Task: estimate the ML-r2SCAN meta-GGA result for Nb3Cr12MoO24 (I41/acd).
Answer: E_f -2.42 eV atom⁻¹

Q: What does ML-r2SCAN meta-GGA give for Ag and Ge on each other's sites in Ag8Ge (I4/mmm) (charge: 0)?
A: The defect formation energy E_form of a closely spaced antisite pair is -0.11 eV.

Task: estimate the ML-r2SCAN+rVV10 result for glassy Zr₀.₆₅Te₀.₃₁Ta₀.₀₄O₂.₀₂ (remark: a learned potential made the glass).
Answer: Young's modulus 90 GPa

Q: What does ML-r2SCAN meta-GGA give for Au₁₂Zn₁₇Al₂Ba (C2/m, no. 12)?
A: The E_f is -0.27 eV atom⁻¹.